crystal & space group & functional & remark & estimated band gap Eg [eV] \\
\hline
C30H24LiN4O8 & #2 & ML-HSE06 & - & 2.6 \\
InGaPt2S4 & #57 & ML-HSE06 & - & 0.9 \\
CsNbCl2F4 & #132 & ML-HSE06 & - & 5.0 \\
LiEuPSe4 & #4 & ML-HSE06 & - & 1.6 \\
Sr2SiC & P21/m & ML-HSE06 & - & 0.0 \\
Ba7Pt(BO3)6 & R-3c & ML-HSE06 & - & 4.2 \\
SrCaAlTaO6 & #216 & ML-HSE06 & - & 5.4 \\
BPS3 & #148 & ML-G0W0 with spin-orbit coupling & - & 3.5 \\
Be3Ga2Sb3P5 & P1 & ML-HSE06 with spin-orbit coupling & - & 0.8 \\
La6RhCl11 & C2/m & ML-HSE06 & - & 0.8 \\
Sb6Te10As4S5 & R-3m & ML-HSE06 & - & 0.4 \\
Cd2NiHg6Se6O3 & R3m & ML-HSE06 & - & 0.0 \\
Na6Li2Cu4AsP3S16 & #4 & ML-GW (G0W0@r²SCAN) & - & 2.8 \\
Ca3Ag9Ga2 & #44 & ML-HSE06 & - & 0.0 \\
NaLuAs2O7 & #5 & ML-HSE06 & - & 5.6 \\
Sn2As3O10 & #102 & ML-HSE06 & - & 1.1 \\
Y5Ca7Al11 & #63 & ML-HSE06 & - & 0.0 \\
Tb3CrSe6 & #58 & ML-HSE06 & 4f levels left out & 0.7 \\
Ta8Nb6C3N12 & #12 & ML-HSE06 & - & 0.0 \\
YScPa2O8 & #123 & ML-HSE06 & - & 4.2 \\
Sc4C3 & #220 & an ML model of an optimally tuned hybrid & - & 0.9 \\
Ca2Hf3ZrO4 & #166 & ML-HSE06 & - & 0.0 \\
LaMoBO6 & #4 & ML-HSE06 & - & 5.0 \\
AlIrAs2O8 & P2 & ML-HSE06 & - & 2.4 \\
TiSi15C16 & P3m1 & ML-HSE06 & - & 2.5 \\
CsScSiS4 & #11 & ML-HSEsol & - & 3.1 \\
Fr2NaC6N9 & #176 & ML-HSE06 & - & 5.6 \\
CsBiGeCl6 & #149 & ML-HSE06 & - & 4.1 \\
Si15H12Cl2N2O2 & #2 & ML-HSE06 & - & 2.8 \\
RbLaCr2O8 & #164 & ML-HSE06 & - & 4.2 \\
Ba2Zr10Al4SeS6 & #12 & ML-HSE06 & - & 0.0 \\
magnesium acetylide & #136 & ML-DD-RSH-CAM & - & 4.9 \\